Calculated results with some random noise added

Task: estimate the approximate r²SCAN result for Oᵢ migration in GaSb (gallium antimonide) (space group F4̄3m, #216) (zinc-blende, neutral charge state).
Answer: migration barrier (in all three dimensions) 1.52 eV

Task: estimate the approximate r²SCAN result for Sn migration by the interstitial mechanism in InGaZnO4 (space group P2/m) (ordered crystalline, charge +4) (remark: In r2SCAN a form with the displaced host atom further from the guest, or the host further rearranged, lies up to 0.9 eV below the lowest compact form).
Answer: migration barrier (along [0 1 0]) 1.59 eV

Q: What does approximate r²SCAN give for Br migration by the interstitial mechanism in TiO2 (space group P42/mnm) (rutile, charge -1) (remark: In r2SCAN another form that isn't compact lies up to 0.2 eV below the one that the barrier counts from; The lowest form's or the saddle's largest moves, in the smaller cell and then in HSE06, add up to over 0.8 Å, so HSE06's value is less sure)?
A: The migration barrier (in all three dimensions) is 1.5 eV.

Task: estimate the approximate HSE result for Co migration by the interstitial mechanism in Si2N2O (space group Cmc21) (orthorhombic, charge 0, unpaired electrons: 1).
Answer: migration barrier (along [0 0 1]) 0.1 eV

Task: estimate the approximate r²SCAN result for Cl migration by the vacancy mechanism in Y3Al5O12 (space group Ia-3d) (garnet, on O's site, paired with a vacancy of O, charge +1) (remark: At the highest saddle the closed shell isn't the lowest electronic state).
Answer: migration barrier (in all three dimensions) 3.77 eV

Task: estimate the approximate HSE result for the Al–vacancy pair moving on the Cd sublattice in CdTe (cadmium telluride) (space group F4̄3m, #216) (zinc-blende, 1- charge state).
Answer: migration barrier (in all three dimensions) 1.91 eV

Task: estimate the approximate r²SCAN result for the Ge–vacancy pair moving on the Si sublattice in SiC (silicon carbide) (space group P6₃mc, #186) (4H, 2- charge state, unpaired electrons: 2).
Answer: migration barrier (within the (0 0 1) plane) 2.71 eV

Task: estimate the approximate r²SCAN result for Niᵢ migration in GaN (gallium nitride) (space group P6₃mc, #186) (wurtzite, neutral charge state).
Answer: migration barrier (within the (0 0 1) plane) 0.29 eV

Q: What does approximate r²SCAN give for Crᵢ migration in ZnTe (zinc telluride) (space group F4̄3m, #216) (zinc-blende, 1+ charge state, unpaired electrons: 5)?
A: The migration barrier (in all three dimensions) is 0.89 eV.

Task: estimate the approximate r²SCAN result for Moᵢ migration in Ge (germanium) (space group Fd3̄m, #227) (diamond-cubic, neutral charge state) (remark: At the highest saddle the closed shell isn't the lowest electronic state; If the spin changes on the way, to 2 unpaired electrons, the barrier in r2SCAN in the smaller cell could be as low as 0.80 eV; If the spin changes on the way, to 4 unpaired electrons, the barrier in r2SCAN could be as low as 0.80 eV; If the spin changes on the way, to 4 unpaired electrons, the barrier in HSE06 could be as low as 0.87 eV).
Answer: migration barrier (in all three dimensions) 1.36 eV

Q: What does approximate r²SCAN give for Mnᵢ migration in SnO (tin monoxide) (space group P4/nmm, #129) (tetragonal, 2+ charge state, unpaired electrons: 5)?
A: The migration barrier (within the (0 0 1) plane) is 0.35 eV.

Task: estimate the approximate HSE result for Siᵢ migration in CaF₂ (calcium fluoride) (space group Fm3̄m, #225) (fluorite-type, 4+ charge state) (remark: 8 of the search's elastic bands or relaxations gave no result, which could hide a lower path; r2SCAN's barrier changed by -0.53 eV from the smaller supercell to the larger, so it may not be converged in the cell's size; Not every hop of the path was converged in the final supercell; The lowest form's or the saddle's largest moves, in the smaller cell and then in HSE06, add up to over 0.8 Å, so HSE06's value is less sure).
Answer: migration barrier (in all three dimensions) 2.31 eV

Task: estimate the approximate HSE result for the Cl–vacancy pair moving on the O sublattice in GeO₂ (germanium dioxide) (space group P4₂/mnm, #136) (rutile, 3+ charge state) (remark: The guest and the vacancy have formal charges of one sign, so they may repel, and be kept together only by the definition).
Answer: migration barrier (in all three dimensions) 1.92 eV

Q: What does approximate HSE give for Wᵢ migration in LaAlO₃ (lanthanum aluminate) (space group R3̄c, #167) (rhombohedral, 2+ charge state, unpaired electrons: 2) (remark: If the spin changes on the way, to 0 unpaired electrons, the barrier in r2SCAN could be as low as 1.05 eV, or lower if opposite spins part; If the spin changes on the way, to 0 unpaired electrons, the barrier in HSE06 could be as low as 1.02 eV, or lower if opposite spins part)?
A: The migration barrier (along [1 2 -1]) is 1.26 eV.

Task: estimate the approximate r²SCAN result for the W–vacancy pair moving on the Sn sublattice in SnO₂ (tin dioxide) (space group P4₂/mnm, #136) (rutile, 2- charge state).
Answer: migration barrier (along [0 0 1]) 4.19 eV

Q: What does approximate r²SCAN give for Cu migration by the vacancy mechanism in NiSi2 (space group Fm-3m) (fluorite-type, on Ni's site, paired with a vacancy of Ni) (remark: In r2SCAN the search met a form with two or more host atoms on other elements' sites, 2.9 eV under the path's top)?
A: The migration barrier (in all three dimensions) is 2.93 eV.

Q: What does approximate r²SCAN give for Ti migration by the interstitial mechanism in BeO (space group P63mc) (wurtzite, charge +4) (remark: In r2SCAN another form that isn't compact lies up to 0.1 eV below the one that the barrier counts from)?
A: The migration barrier (within the (0 0 1) plane) is 2.6 eV.

Task: estimate the approximate r²SCAN result for Bᵢ migration in AlN (aluminum nitride) (space group P6₃mc, #186) (wurtzite, 3+ charge state).
Answer: migration barrier (within the (0 0 1) plane) 1.07 eV

Task: estimate the approximate r²SCAN result for Niᵢ migration in YOF (yttrium oxyfluoride) (space group R3̄m, #166) (rhombohedral, neutral charge state).
Answer: migration barrier (within the (0 0 1) plane) 0.86 eV

Q: What does approximate HSE give for Clᵢ migration in Al₂O₃ (alumina) (space group C2/m, #12) (θ-phase, 1+ charge state)?
A: The migration barrier (along [0 1 0]) is 0.36 eV.

Task: estimate the approximate HSE result for the F–vacancy pair moving on the O sublattice in SrTiO₃ (strontium titanate) (space group I4/mcm, #140) (tetragonal, 3+ charge state) (remark: The guest and the vacancy have formal charges of one sign, so they may repel, and be kept together only by the definition).
Answer: migration barrier (in all three dimensions) 0.45 eV

Task: estimate the approximate r²SCAN result for the Co–vacancy pair moving on the Ti sublattice in TiC (titanium carbide) (space group Fm3̄m, #225) (rock-salt) (remark: The search reached its limit of time before it had tried every likely hop, so a lower path is likelier than usual; The C atoms round a vacancy of Ti can bond to each other in many ways, of which a search meets only some).
Answer: migration barrier (in all three dimensions) 6.15 eV

Q: What does approximate r²SCAN give for C migration by the interstitial mechanism in Sc2O3 (space group Ia-3) (bixbyite, charge -2)?
A: The migration barrier (in all three dimensions) is 2.11 eV.

Task: estimate the approximate r²SCAN result for the vanadium–vacancy pair moving on the Ti sublattice in Ti (titanium) (space group P6₃/mmc, #194) (hcp) (remark: The search reached its limit of time before it had tried every likely hop, so a lower path is likelier than usual).
Answer: migration barrier (in all three dimensions) 0.46 eV

Task: estimate the approximate r²SCAN result for Ga migration by the vacancy mechanism in Nb (space group Im-3m) (bcc, on Nb's site, paired with a vacancy of Nb).
Answer: migration barrier (in all three dimensions) 0.53 eV

Task: estimate the approximate r²SCAN result for N migration by the interstitial mechanism in WS2 (space group P63/mmc) (bulk 2H, charge 0, unpaired electrons: 1).
Answer: migration barrier (within the (0 0 1) plane) 3.01 eV

Q: What does approximate r²SCAN give for Brᵢ migration in Ga₂O₃ (gallium oxide) (space group C2/m, #12) (β-phase, 1+ charge state)?
A: The migration barrier (along [0 1 0]) is 0.29 eV.

Q: What does approximate r²SCAN give for the Ag–vacancy pair moving on the Ta sublattice in Ta (tantalum) (space group Im3̄m, #229) (bcc)?
A: The migration barrier (in all three dimensions) is 1.24 eV.

Task: estimate the approximate r²SCAN result for the F–vacancy pair moving on the O sublattice in ZnO (zinc oxide) (space group P6₃mc, #186) (wurtzite, 1+ charge state).
Answer: migration barrier (within the (0 0 1) plane) 1.93 eV

Task: estimate the approximate HSE result for the S–vacancy pair moving on the O sublattice in ZrSiO₄ (zirconium silicate) (space group I4₁/amd, #141) (zircon-type, 2+ charge state).
Answer: migration barrier (in all three dimensions) 2.66 eV

Task: estimate the approximate HSE result for Fᵢ migration in BAs (boron arsenide) (space group F4̄3m, #216) (zinc-blende, 1- charge state).
Answer: migration barrier (in all three dimensions) 0.88 eV

Task: estimate the approximate r²SCAN result for Wᵢ migration in ZnS (zinc sulfide) (space group F4̄3m, #216) (zinc-blende, neutral charge state) (remark: The program warned of excitonic_instability at the lowest form or on the highest hop, so an electronic state may not be the lowest; At the highest saddle the closed shell isn't the lowest electronic state; If the spin changes on the way, to 4 unpaired electrons, the barrier in r2SCAN could be as low as 0.61 eV; If the spin changes on the way, to 4 unpaired electrons, the barrier in HSE06 could be as low as 0.64 eV; If the spin changes on the way, to 2 unpaired electrons, the barrier in r2SCAN in the smaller cell could be as low as 0.98 eV).
Answer: migration barrier (in all three dimensions) 0.94 eV